Task: estimate the ML-r2SCAN meta-GGA result for hexagonal Ca-Al-Ga compound CaAlGa4 (P-6m2).
Answer: B0 60 GPa